Calculated results with some random noise added

Within approximate HSE06, silicon in place of one hafnium atom next to substitutional strontium on the hafnium sublattice in Hf0.5Zr0.5O2 in hafnia's polar orthorhombic form, with Hf and Zr in alternate (001) planes (remark: the host may rearrange around Si_Hf–Sr_Hf(0)) is found to have a 0/-2 level relative to the VBM of 1.9 eV.
B on Mg's site next to F on O's site in periclase (MgO) was studied in approximate HSE06 (remark: B_Mg–F_O can rearrange into a lower defect), where its ε(0/-1) − E_V equals 6.21 eV.
N on O's site next to a vacancy of O in Cu2O (Pn-3m) was studied in approximate HSE06 (remark: at or just beyond a band edge in HSE06), where its thermodynamic +1/0 level above the valence band equals -0.04 eV.
The +1 state of the interstitial Hf atom in SiGe (ordered zinc-blende, unpaired electrons: 3) was studied in approximate r2SCAN (remark: If the spin changes on the way, to 1 unpaired electrons, the barrier in r2SCAN could be as low as 1.88 eV; If the spin changes on the way, to 1 unpaired electrons, the barrier in HSE06 could be as low as 1.95 eV), where its kinetic barrier to long-range diffusion (in all three dimensions) equals 2.09 eV.
Within approximate r2SCAN, interstitial Mg in charge state +2 in HfO2 (polar orthorhombic) is found to have an activation energy for migration (along [0 0 1]) of 2.03 eV.
Within approximate HSE06, In interstitial [+1] in zinc-blende AlAs is found to have a migration energy (in all three dimensions) of 0.7 eV.
Phosphorus on the carbon site beside an aluminum atom occupying a carbon site in diamond was studied in approximate HSE06, where its equilibrium binding energy at the valence band's top equals -0.57 eV.
Within approximate HSE06, the O-on-N substitution paired with a single B atom replacing Al at nearest-neighbour distance in w-AlN is found to have a thermodynamic 0/-1 level above the valence band of 5.07 eV.
Within approximate HSE06, the Co interstitial with charge 0 in θ-Al2O3 (unpaired electrons: 1) is found to have a migration energy (along [0 1 0]) of 0.11 eV.
Within approximate HSE06, beryllium on the gallium site paired with the gallium vacancy in CuAu-I ordered InGaAs2 (P-4m2) (an ordered alloy) (remark: Be_Ga–v_Ga can rearrange into a lower defect; v_Ga can rearrange into a lower defect) is found to have a binding energy (attraction positive) for Be_Ga(-1) + v_Ga(-1) → Be_Ga–v_Ga(-2) of -0.02 eV.
Within approximate HSE06, a nearest-neighbor pair of a vacancy on the oxygen site and aluminum substituting for silicon in sinoite (Si2N2O) is found to have a binding energy (positive if they attract) (Al_Si(-1) + v_O(0) → Al_Si–v_O(-1)) of 0.38 eV.
Within approximate HSE06, N substituting for O next to S replacing an O atom in α-quartz SiO2 (remark: the host may rearrange around N_O–S_O(+2)) is found to have a pair binding energy (N_O(+1) + S_O(+1) → N_O–S_O(+2)) of 1.8 eV.
Within approximate r2SCAN, the 0 state of Zn_int in GaP (zinc-blende) is found to have a migration enthalpy (in all three dimensions) of 1.14 eV.
A Hf atom occupying an Y site next to interstitial O in cubic Y2O3 (Ia-3) was studied in approximate HSE06, where its binding energy for all-neutral constituents equals 2.74 eV.
A nearest-neighbor pair of a V_N vacancy and Ge substituting for Ga in wurtzite GaN was studied in approximate HSE06, where its ε(+2/+1) referenced to the valence band edge equals 2.51 eV.
Within approximate HSE06, the nearest-neighbour pair of Zn at a site normally held by Si and the Al-on-Si substitution in diamond cubic Si (Fd-3m) is found to have a fixed-charge binding energy for Al_Si(-1) + Zn_Si(0) → Al_Si–Zn_Si(-1) of 1.56 eV.